Predictions of a model fitted to DFT (not calculations)

ML-r2SCAN+rVV10 run on ordered ZnSe0.5S0.5 (I-42d), (110) slab, from the bulk band edges finished: ionisation energy = 6.11 eV
ML-HSE06 run on CsPbF3 (Ima2), (231) slab, from the bulk band edges finished: ionisation energy = 5.58 eV
ML-r2SCAN run on BiGaZrO5 (C2/c), (310) slab, from the bulk band edges finished: ionisation energy = 6.43 eV
ML-r2SCAN run on CsAuF6 (P-1), (001) slab, from the bulk band edges finished: ionisation energy = 8.98 eV
ML-r2SCAN run on Mg4Si3GeAs2P6 (C2), (100) surface, from the bulk band edges finished: ionisation energy = 5.70 eV
ML-r2SCAN+rVV10 run on Sr3GaP3 (Cmce), (011) slab, from the bulk band edges finished: ionisation energy = 3.35 eV
ML-r2SCAN+U run on BaU2O7 (I4/mmm), (100) slab, from the bulk band edges finished: ionisation energy = 6.48 eV
ML-HSE06 run on SrTiO3 (P63/mmc), (10-10) slab, from the bulk band edges finished: ionisation energy = 5.72 eV
ML-r2SCAN run on Al2HfO5 (Cmcm), (010) slab, from the bulk band edges finished: ionisation energy = 8.43 eV
ML-HSE06 run on Rb6MgS4 (P63mc), (11-22) slab, from the bulk band edges finished: ionisation energy = 3.35 eV
ML-r2SCAN+U run on Li4RuTcO6 (P63mc), (10-10) slab, from the bulk band edges finished: ionisation energy = 3.76 eV
ML-r2SCAN run on CuSnF6 (P1), (1-11) slab, from the bulk band edges finished: ionisation energy = 8.50 eV
ML-r2SCAN run on Ba4Sr2Zr3O12 (C2/m), (11-1) slab, from the bulk band edges finished: ionisation energy = 4.26 eV
ML-r2SCAN run on CaMg2AsP (P3m1), (10-12) slab, from the bulk band edges finished: ionisation energy = 4.17 eV
ML-r2SCAN run on Cs2Co2O5 (Cmcm), (010) slab, from the bulk band edges finished: ionisation energy = 4.06 eV
ML-r2SCAN run on Na2UW2O10 (C2/m), (20-1) slab, from the bulk band edges finished: ionisation energy = 7.87 eV
ML-HSE06 run on CsTiSeS2 (P-1), (001) slab, from the bulk band edges finished: ionisation energy = 4.37 eV
ML-HSE06 run on NaTlS2O7 (P-1), (111) slab, from the bulk band edges finished: ionisation energy = 7.94 eV
ML-r2SCAN+U run on AgNiIrF6 (P-42m), (001) slab, from the bulk band edges finished: ionisation energy = 5.27 eV
ML-r2SCAN run on AuGaS2 (Pc), (010) slab, from the bulk band edges finished: ionisation energy = 5.87 eV
ML-r2SCAN+rVV10 run on Nd2TeSe2 (P-3m1), (10-10) surface, from the bulk band edges (remark: 4f levels left out) finished: ionisation energy = 5.54 eV
ML-r2SCAN run on SrPt3O6 (C2/m), (101) slab, from the bulk band edges finished: ionisation energy = 5.37 eV
ML-HSE06 run on CsVOF4 (Fdd2), (110) slab, from the bulk band edges finished: ionisation energy = 9.46 eV
ML-HSE06 run on CrZn2(AsO4)2 (P-1), (011) slab, from the bulk band edges finished: ionisation energy = 6.47 eV